Estimated by a model fitted to DFT

ML-estimated HSE06 predicts that the complex formed by a N-on-O substitution and an interstitial Na atom in monoclinic HfO2 (P21/c, #14) (remark: shallow levels aren't counted) has a charge-state transition level (0/+3) referenced to the VBM of 1.46 eV.
estimated HSE06 predicts that O on C's site next to interstitial F in 3C-SiC (F-43m) has a binding energy Eb for EF = Ev + Eg/2 (positive = bound) of 2.79 eV.
surrogate HSE06 gives the complex formed by an Ag-on-Si substitution and a Re-on-Si substitution in sinoite (Si2N2O) a binding energy Eb for Ag_{Si} (q = -2) + Re_{Si} (q = 0) ⇌ (Ag_{Si}–Re_{Si}) (q = -2) (positive = bound) of 1.94 eV.
ML-predicted r²SCAN predicts that W_{i} diffusion in tetragonal ZrO2 (2+ charge state) has a migration barrier of 2.13 eV.
estimated HSE06 gives the complex formed by an interstitial H atom and an interstitial H atom in tetragonal TiSrO3 (I4/mcm, #140) a binding energy Eb for n-type limit, EF = Ec (positive = bound) of -0.05 eV.
ML-estimated HSE06 gives the complex formed by a Sr-on-Sn substitution and a vacancy on the Sn sublattice in tetragonal SnO a binding energy Eb for neutral defects (positive = bound) of 0.58 eV.
ML-predicted HSE06 gives the complex formed by an In-on-Cd substitution and an interstitial C atom in sphalerite-type CdTe (remark: shallow levels aren't counted) a charge-state transition level (+1/+3) referenced to the VBM of 0.09 eV.
surrogate HSE06 predicts that the complex formed by a native C interstitial and an interstitial F atom in cubic C (Fd-3m, #227) has a binding energy Eb for n-type limit, EF = Ec (positive = bound) of 0.66 eV.
ML-estimated r²SCAN predicts that Cu_{i} diffusion in zinc-blende ZnTe (2+ charge state) has a migration barrier of 0.36 eV.
estimated HSE06 gives the complex formed by a substitutional Au atom and a substitutional Bi atom in diamond-cubic Ge a binding energy Eb for Au_{Ge} (q = -1) + Bi_{Ge} (q = +1) ⇌ (Au_{Ge}–Bi_{Ge}) (q = 0) (positive = bound) of 0.57 eV.
ML-HSE06 gives Ca on B's site next to Mg on B's site in BN (F-43m) a binding energy Eb for neutral defects (positive = bound) of 1.4 eV.
ML-predicted HSE06 predicts that the complex formed by a Lu-on-In substitution and a Zn-on-In substitution in zinc-blende InP has a binding energy Eb for Lu_{In} (q = 0) + Zn_{In} (q = -1) ⇌ (Lu_{In}–Zn_{In}) (q = -1) (positive = bound) of 0.01 eV.